These calculated values have been blurred a little, so none is exact

HfZrO4 (Pc), Mg on Hf's site next to Si on Hf's site, an ordered alloy; approximate HSE06 (remark: the host may rearrange around Mg_Hf–Si_Hf(+1); a lower state of Mg_Hf–Si_Hf(+1) may be missing; the host may rearrange around Mg_Hf(0)); complex binding energy ((Mg_Hf-Si_Hf)^+ formed from Mg_Hf^0 + Si_Hf^+, positive if bound) 1.21 eV
monoclinic HfO2, Ti-F pair (Ti_Hf–F_i); approximate HSE06 (remark: Ti_Hf–F_i can rearrange into a lower defect; F_i can rearrange into a lower defect); complex binding energy ((Ti_Hf-F_i)^3- formed from Ti_Hf^2- + F_i^-, positive if bound) 0.33 eV
alpha-Al2O3, C-Si pair (C_Al–Si_Al); approximate HSE06 (remark: C_Al–Si_Al(-2) has rearranged away from the named sites; the host may rearrange around C_Al–Si_Al(-2); the host may rearrange around C_Al(-3)); complex binding energy ((C_Al-Si_Al)^2- formed from C_Al^3- + Si_Al^+, positive if bound) 2.01 eV
Si2N2O (Cmc2_1), vacancy-H pair (v_N–H_i); approximate HSE06 (remark: v_N–H_i(0) can rearrange into a lower defect; v_N–H_i can rearrange into a lower defect; v_N(0) can rearrange into a lower defect; v_N can rearrange into a lower defect); complex binding energy (neutral defects, positive if bound) 3.65 eV
cubic diamond (C), O-C pair (O_C–C_i); approximate HSE06; complex binding energy ((O_C-C_i)^0 formed from O_C^0 + C_i^0, positive if bound) 10.01 eV
3C-SiC (F-43m), N on C's site next to a vacancy of Si; approximate HSE06 (remark: v_Si can rearrange into a lower defect); complex binding energy (neutral defects, positive if bound) 2.3 eV
c-Si, Zn-Cr pair (Zn_Si–Cr_i); approximate HSE06; complex binding energy (Fermi level in the middle of the gap, positive if bound) 1.87 eV
diamond-cubic Ge (Fd-3m), Sb on Ge's site next to a vacancy of Ge; approximate HSE06; complex binding energy ((Sb_Ge-v_Ge)^- formed from Sb_Ge^+ + v_Ge^2-, positive if bound) 0.93 eV
hexagonal La2O3 (P-3m1), Al on La's site next to a vacancy of La; approximate HSE06 (remark: the host may rearrange around Al_La–v_La(-1); Al_La–v_La can rearrange into a lower defect; the host may rearrange around v_La(-1)); complex binding energy ((Al_La-v_La)^- formed from Al_La^0 + v_La^-, positive if bound) 0.36 eV
anatase TiO2 (I41/amd), Mg on Ti's site next to N on O's site; approximate HSE06; complex binding energy ((Mg_Ti-N_O)^2+ formed from Mg_Ti^2- + N_O^4+, positive if bound) 1.04 eV
monoclinic Ga2O3, Be-Fe pair (Be_Ga–Fe_Ga); approximate HSE06; complex binding energy ((Be_Ga-Fe_Ga)^- formed from Be_Ga^- + Fe_Ga^0, positive if bound) -0.21 eV
zinc-blende SiGe, As-Sb pair (As_Si–Sb_Si), ordered mixed crystal; approximate HSE06; complex binding energy ((As_Si-Sb_Si)^2+ formed from As_Si^+ + Sb_Si^+, positive if bound) -0.13 eV